According to ML-r2SCAN+D4, Bi2OS2 (space group Pnma, #62) has a bulk modulus of 36.0 GPa.
According to ML-r2SCAN+rVV10, C12H34B12N4 (space group P-1, #2) has a bulk modulus of 10.6 GPa.
According to ML-DFT (r2SCAN), ScZr3 (space group Cmcm, #63) has a bulk modulus of 84 GPa.
At the ML-DFT (r2SCAN) level, CoPd6Ag (space group P4/mmm, #123) shows a bulk modulus of 172 GPa.